Machine-learning estimates for real and hypothetical materials.

| formula | space group | case | functional | remark | ionization energy [eV] |
|---|---|---|---|---|---|
| Tm2SnO5 | Pnma | (101) surface, from the bulk band edges | ML-r²SCAN | 4f levels left out | 6.52 |
| Cd2Sn2SbP3 | C2, No. 5 | (100) facet, from the bulk band edges | ML-HSE06 | - | 5.25 |
| SrPbTi2S6 | P21/m, No. 11 | (100) facet, from the bulk band edges | ML-HSE06 | - | 5.32 |
| Zn3ZrO5 | Cmcm, No. 63 | (101) facet, from the bulk band edges | ML-HSE06 | - | 6.79 |
| chromium orthophosphate | C2221, No. 20 | (110) facet, from the bulk band edges | ML-r²SCAN | - | 7.51 |
| CdMnIn4S8 | P-4 | (210) surface, from the bulk band edges | ML-HSE06 | - | 7.06 |
| Ra4CaS5 | R-3m, No. 166 | (10-17) facet, from the bulk band edges | ML-r2SCAN+rVV10 | - | 4.44 |
| dicalcium stannate | P4122, No. 91 | (001) facet, from the bulk band edges | ML-r²SCAN | - | 5.38 |
| Mg2Ta2O7 | C2/m, No. 12 | (021) facet, from the bulk band edges | ML-r²SCAN | - | 8.57 |
| C3H9AlCl2OSi | P21/c, No. 14 | (001) facet, from the bulk band edges | ML-HSE06 | - | 7.70 |
| TlGeSe3 | Aea2, No. 41 | (111) facet, from the bulk band edges | ML-HSE06 | - | 5.85 |
| Ba4CaTe5 | R-3m, No. 166 | (10-14) facet, from the bulk band edges | ML-HSE06 | - | 4.78 |
| CoGe4(AsO4)6 | R-3 | (0001) surface, from the bulk band edges | ML-HSE06 | - | 9.68 |
| lithium ditellurite | P-62m, No. 189 | (10-10) facet, from the bulk band edges | ML-HSE06 | - | 6.59 |
| La2Al2Ag2S3Br4Cl4 | R3c, No. 161 | (01-12) facet, from the bulk band edges | ML-HSE06 | - | 7.16 |
| Zn2HgTeSe2 | P21/m, No. 11 | (130) facet, from the bulk band edges | ML-HSE06 | - | 5.73 |
| CaMo2O4 | Cmcm | (021) surface, from the bulk band edges | ML-r2SCAN+U | - | 4.57 |
| C12H8CuN5S2 | P-1, No. 2 | (101) facet, from the bulk band edges | ML-r²SCAN | - | 4.90 |
| Mo2SeS3 | P3m1, No. 156 | (10-10) facet, from the bulk band edges | ML-HSE06 | - | 5.39 |
| Cu2Nb4O11 | C2/c, No. 15 | (31-3) facet, from the bulk band edges | ML-r2SCAN+U | - | 6.25 |
| LaYMo2N6 | P21/m | (011) surface, from the bulk band edges | ML-HSE06 | - | 5.89 |
| LiAlS2 | Pna21 | (110) surface, from the bulk band edges | ML-HSE06 | - | 7.56 |
| MnMoF5 | P1 | (1-31) surface, from the bulk band edges | ML-HSE06 | - | 6.85 |
| lutetium stannate | P21, No. 4 | (10-1) facet, from the bulk band edges | ML-r²SCAN | - | 6.71 |
| NaLi3HgP2 | P21/c | (11-1) surface, from the bulk band edges | ML-r2SCAN+rVV10 | - | 3.66 |
| Mg2Sb2O2Se3 | C2/m, No. 12 | (110) facet, from the bulk band edges | ML-HSE06 | - | 4.68 |
| dimolybdenum trioxide | Ia-3, No. 206 | (111) facet, from the bulk band edges | ML-HSE06 | - | 5.02 |
| chromic arsenate | C2/m, No. 12 | (100) facet, from the bulk band edges | ML-HSE06 | - | 9.24 |
| BaSr7Cd3Pt2O15 | P63/mmc, No. 194 | (10-14) facet, from the bulk band edges | ML-r²SCAN | - | 3.64 |
| Si3As4 | P-43m, No. 215 | (100) facet, from the bulk band edges | ML-HSE06 | - | 5.24 |
| NiFe2F8 | P21/c, No. 14 | (001) facet, from the bulk band edges | ML-HSE06 | - | 10.89 |
| LaWO4Br | P-1 | (001) surface, from the bulk band edges | ML-HSE06 | - | 8.17 |